Calculated results with some random noise added

m-hafnium oxide, defect pair of a substitutional N impurity at the O site and a substitutional Sc impurity at the Hf site | approximate HSE (remark: N_O–Sc_Hf(+4) has rearranged away from the named sites; N_O–Sc_Hf(+3) has rearranged away from the named sites) | ε(+4/+3) − Ev 0.6 eV